Q: What does ML-r2SCAN+rVV10 shifted to the HSE06 gap give for Ge24H18NiN2S8 in P-1?
A: The efficiency of an ideal solar cell 0.5 μm thick by direct absorption is 20.5 %.

Task: estimate the ML-r2SCAN shifted to the HSE06 gap result for BiSnF7 in P21/c.
Answer: efficiency of an ideal solar cell 0.5 μm thick by direct absorption 0.0 %